Estimates, from a fitted model

Columns: ML-estimated Debye temperature [K]; ML-estimated thermal conductivity κ [W/(m K)]; ML-estimated heat of formation [eV per atom]; ML-estimated volume per atom [Å³]
Cd2Ga0.8Al1.2Se5 = 210, 1.24, -0.8, 25.6
K2YBi2Se2O4 = 230, 1.26, -1.8, 20.9
GeC = 741, 536, 0.12, 11.92
Mn3Sn2Te6 = 151, 1.17, -0.39, 28.6
CdGeS2 = 237, 1.62, -0.51, 21.6
SrSbRu = 234, 12.3, -0.60, 25.4
I4/mmm EuZnAl2 = 310, 18.3, -0.39, 21.3
Tb2Cr3(PO)2 = 354, 3.63, -1.8, 14.43
TbAl0.6596Ru0.0204Si3.13 = 403, 21.0, -0.41, 18.22
GaCo2Ge = 378, 18.5, -0.29, 11.92
Co15Ir2S15 = 395, 6.5, -0.50, 14.40
TbS0.5Se0.5 = 247, 21.3, -2.2, 22.1
RbSrFe4Sb4 = 221, 1.81, -0.31, 24.2
Rb(NiS)2 = 230, 4.12, -0.74, 19.69
Sr2Y3 = 186, 5.3, -0.02, 40.7
YW2SiGe (#63) = 347, 11.3, -0.46, 17.36
Eu0.9Se0.1Pd3B0.32 (#221) = 224, 16.3, -0.64, 16.58
Tl2Cd3 (#194) = 103, 31.7, 0.00, 24.5
CaGeSn = 262, 16.6, -0.51, 25.9
Mn2.31Zn1.69 = 375, 17.0, -0.09, 14.12
ZrFeAs = 375, 5.9, -0.8, 15.46
B2Ir2Ni = 338, 14.8, -0.26, 10.32
Pr5Ge2C2 = 254, 1.62, -0.65, 24.2
CuIr2Te3.97S0.03 = 162, 4.01, -0.28, 23.2